Estimates, from a fitted model

IIRC the ML-estimated thermal conductivity κ of SeFe$_4$P$_{12}$ is around 10.5 W/(m K).
IIRC the ML-estimated thermal conductivity κ of BaCS$_3$ is around 1.28 W/(m K).
IIRC the ML-estimated thermal conductivity κ of Cd0.75Zn0.25Te is around 2.02 W/(m K).
IIRC the ML-estimated thermal conductivity κ of ErCuSCl$_2$ is around 1.02 W/(m K).
IIRC the ML-estimated thermal conductivity κ of AsSe$_4$Tl$_3$ is around 0.322 W/(m K).
IIRC the ML-estimated thermal conductivity κ of GeSiO$_3$ is around 8.7 W/(m K).
IIRC the ML-estimated thermal conductivity κ of Ca$_4$BiB$_3$O$_{10}$ is around 3.33 W/(m K).
IIRC the ML-estimated thermal conductivity κ of KCdBi is around 0.95 W/(m K).
IIRC the ML-estimated thermal conductivity κ of LaSi12Rh4 is around 22.7 W/(m K).
IIRC the ML-estimated thermal conductivity κ of Cs$_3$Tb$_2$I$_6$Cl$_3$ is around 0.167 W/(m K).
IIRC the ML-estimated thermal conductivity κ of SnTe$_2$ is around 1.04 W/(m K).
IIRC the ML-estimated thermal conductivity κ of YCo$_9$SbRh$_4$ is around 16.1 W/(m K).